Within ML-r2SCAN+rVV10 with HSE06 band edges, an AlSb(110) (F-43m)/Y2O3(110) (Ia-3) heterostructure is found to have a valence offset (film less substrate) of 3.14 eV.
Within ML-HSE06 + spin-orbit coupling, the GaSb0.8125As0.1875/In0.125Al0.125Ga0.75As0.5Sb0.5 heterojunction, (110) orientation, at the in-plane lattice constant of InP (remark: this method failed a lab check) is found to have an electron barrier from the first layer into the second of -0.16 eV.
the Ge0.28125Si0.71875/Ga0.625Al0.375As heterojunction, (110) orientation, at the in-plane lattice constant of Ge was studied in ML-HSE06 + spin-orbit coupling (remark: this method failed a lab check), where its electron barrier from the first layer into the second equals 0.52 eV.
Within ML-r2SCAN+rVV10, La2Si2O7(011) (P21/c) on MgSiAs2(101) (I-42d) (remark: this method failed a lab check) is found to have a work of separation of 1.19 J/m².
monolayer Bi2Se3 on Ca2N was studied in ML-r2SCAN+rVV10, where its unrelaxed work of separation equals 2.79 J/m².
Within ML-r2SCAN meta-GGA, a (013)-oriented orthorhombic Ba3Al2Ge2 surface (space group Immm, orthorhombic) is found to have a surface energy of 0.63 J/m2.
Within ML-r2SCAN meta-GGA, tetragonal Zr2Zn4GeSb2As3 (space group P-4, tetragonal) is found to have an energy of formation of -0.42 eV/atom.
Within ML-HSE06 + spin-orbit coupling, Al0.5625Ga0.4375As0.9375Sb0.0625/In0.25Al0.75As0.75Sb0.25 on GaAs(001) (remark: this method failed a lab check) is found to have an electron barrier from the first layer into the second of -0.22 eV.